Fr2LiCoF6 [Immm]
functional: ML-r2SCAN+U shifted to the HSE06 gap
predicted optical absorption onset relative to Eg: 0.23 eV